Surrogate-model predictions

ML-estimated HSE06 hybrid DFT gives a germanium–scandium defect pair (GeZn–ScZn) in wurtzite zinc oxide a binding energy E$_b$ for (Ge$_{\mathrm{Zn}}$–Sc$_{\mathrm{Zn}}$)$^{+}$ from Ge$_{\mathrm{Zn}}^{0}$ + Sc$_{\mathrm{Zn}}^{+}$ (energy cost of separating the pair) of 0.14 eV.
ML-estimated r2SCAN meta-GGA gives chromium diffusing interstitially in monoclinic hafnium oxide (q=0) a migration barrier of 2.61 eV.
estimated r2SCAN meta-GGA predicts that migration of the Ca$_{\mathrm{Zr}}$–V$_{\mathrm{Zr}}$ pair in monoclinic zirconia (q=-6) has a migration barrier of 2.32 eV.
estimated HSE06 hybrid DFT gives a lithium–nitrogen defect pair (Li$_{\mathrm{Si}}$–N$_{\mathrm{i}}$) in 4H-silicon carbide (P6$_3$mc) a binding energy E$_b$ for (Li$_{\mathrm{Si}}$–N$_{\mathrm{i}}$)$^{0}$ from Li$_{\mathrm{Si}}^{-}$ + N$_{\mathrm{i}}^{+}$ (energy cost of separating the pair) of 3.11 eV.
estimated HSE06 hybrid DFT predicts that migration of the O$_{\mathrm{As}}$–V$_{\mathrm{As}}$ pair in zinc blende gallium arsenide (q=+2) has a migration barrier of 2.6 eV.
estimated HSE06 hybrid DFT predicts that a strontium–cobalt defect pair (Sr$_{\mathrm{C}}$–Co$_{\mathrm{i}}$) in diamond (carbon) (remark: shallow levels aren't counted) has a transition level ε(+/0) measured from the VBM of 1.76 eV.
ML-HSE06 hybrid DFT predicts that an aluminum–beryllium defect pair (AlGa–BeGa) in monoclinic InGaZnO$_4$ (IGZO) (P2/m) (ordered alloy phase) has a binding energy E$_b$ for (Al$_{\mathrm{Ga}}$–Be$_{\mathrm{Ga}}$)$^{+}$ from Al$_{\mathrm{Ga}}^{0}$ + Be$_{\mathrm{Ga}}^{+}$ (energy cost of separating the pair) of 0.06 eV.
surrogate HSE06 hybrid DFT predicts that a gallium–hydrogen defect pair (Ga$_{\mathrm{Si}}$–H$_{\mathrm{i}}$) in alpha-quartz silica (P3$_2$21) has a binding energy E$_b$ for (Ga$_{\mathrm{Si}}$–H$_{\mathrm{i}}$)$^{0}$ from Ga$_{\mathrm{Si}}^{-}$ + H$_{\mathrm{i}}^{+}$ (energy cost of separating the pair) of 1.81 eV.